Within ML-r2SCAN, OsB2 in contact with InAlAs2(001) is found to have an interface energy of 1.71 J m⁻².
SrCaTeSe in P2/c was studied in ML-r2SCAN and r2SCAN+rVV10, where its clamped-ion dielectric permittivity ε(∞) equals 5.28.
Interstitial H in argyrodite Ag7PS6 was studied in ML-HSE06 (remark: further charges may be stable), where its (+1/0) charge transition level above the VBM equals 1.70 eV.
Within ML-r2SCAN with HSE06's shift, amorphous germanium-tellurium-sulfur (6 at.% Ge, 45 at.% Te and 49 at.% S) (remark: a learned potential made the glass; this method failed a lab check) is found to have a predicted Tauc gap of 0.80 eV.
Within ML-r2SCAN, a dilute Mo impurity in α-Al is found to have a dissolution energy from the elemental solute of -0.88 eV.
Within an ML model of a learned potential, amorphous Ge36Si7Se57 is found to have a ρ of 4.30 g/cc.
Within ML-r2SCAN, Ra3RuO7 in P4/mbm (remark: without LO-TO splitting) is found to have an ω_max(Γ) of 732 cm^-1.
amorphous Nb0.46Si0.44Al0.1O2.18 was studied in ML-r2SCAN+rVV10 (remark: a learned potential made the glass), where its Young's modulus of elasticity equals 61 GPa.
The (Mg_Bi + Bi_Mg) defect complex in Bi2Mg in C2/c (charge: 0) was studied in ML-r2SCAN, where its ΔE for site exchange of a nearby atom pair equals 1.18 eV.
Within ML-r2SCAN+rVV10, amorphous As9P15Se76 (remark: a learned potential made the glass) is found to have a ρ of 4.03 g/cc.
Within ML-r2SCAN, As2PIrS9 in P-1 (remark: without LO-TO splitting) is found to have an ω_max(Γ) of 573 cm^-1.
amorphous antimony-tellurium-selenium (11 at.% Sb, 23 at.% Te and 66 at.% Se) was studied in ML-r2SCAN (remark: a learned potential made the glass), where its static relative permittivity equals 20.7.
PtFe2Ta2 in P4/mbm was studied in ML-r2SCAN, where its ωp equals 3.04 eV.
Within ML-r2SCAN+rVV10 with HSE06 band edges, a PrOI(001)/NaScO2(0001) heterostructure (remark: 4f levels left out) is found to have a VBM of PrOI relative to NaScO2 of -2.99 eV.
a Sr2Si(001)/Nb5B6(010) stack was studied in ML-r2SCAN+rVV10 (remark: this method failed a lab check), where its work of separation per unit area equals 2.10 J m⁻².
Within ML-r2SCAN, the Hf2Ge(110) surface in Pnma is found to have a workfunction of 3.91 eV.
amorphous Al48Ta31P21 oxide was studied in ML-r2SCAN (remark: a learned potential made the glass), where its static relative permittivity equals 8.6.
Hf2Ca3SiGeO14 in C2/m was studied in ML-r2SCAN, where its formation enthalpy equals -2.86 eV atom⁻¹.
Diffusion of interstitial Tb in TbRbTe2 in R-3m (ion charge: 1, path: the easiest) was studied in ML-r2SCAN on a learned potential's paths, where its migration energy barrier equals 1.33 eV.
Within ML-r2SCAN, Sc2Ho3Y3Se6S6 in I41/a is found to have a r2SCAN-calculated ε_inf of 7.43.
a Ga2AsP(112) [zincblende (110)]/GeF2(101) heterostructure was studied in ML-r2SCAN+rVV10 with HSE06 band edges, where its VBM of Ga2AsP relative to GeF2 equals 2.19 eV.
Within ML-r2SCAN+rVV10, NaSrP in P-62m is found to have a direction-averaged phonon thermal conductivity of the isotopically pure crystal at room temperature from the Boltzmann transport equation with r2SCAN of 3.3 W/(m K).
Cr3In10Te3 in P-62m was studied in ML-r2SCAN, where its ωp equals 2.74 eV.
Interstitial H in SnBeAs2 in I-42d was studied in an ML model of the study of a defect (r2SCAN, against HSE06's band edges) (remark: further charges may be stable), where its defect formation enthalpy at mid-gap EF under the growth conditions most favourable to the defect equals 2.01 eV.
Ni2In16Sc4Sr in P2/m was studied in ML-r2SCAN, where its modulus of elasticity in shear equals 31.1 GPa.
Within ML-HSE06, Ga8Mg3K in P3m1 is found to have a predicted band-gap energy of 0.00 eV.
Within ML-r2SCAN+rVV10, the (230) surface of LiMg2AlTe4 in Pmn21 is found to have a γ_surf of 0.41 J m⁻².
Within ML-r2SCAN, the Tb3Si2Se8I(101) surface in Pnnm is found to have a γ_surf of 0.35 J m⁻².
Pb at the Tl position in Tl3O7P in R3m was studied in ML-HSE06 (remark: further charges may be stable), where its (0/-1) charge transition level above the VBM equals 1.68 eV.
Within ML-r2SCAN, a dilute Ti impurity in fcc Ta is found to have a dissolution energy from the elemental solute of 0.27 eV.
Within ML-r2SCAN+rVV10, P63/mmc K3Sb(0001) on F-43m AlP(110) (remark: this method failed a lab check) is found to have a work of separation per unit area of 0.42 J m⁻².
Within ML-HSE06, the PdCaF5(110) surface in C2/c (from the bulk band edges) is found to have an ionization energy of 8.74 eV.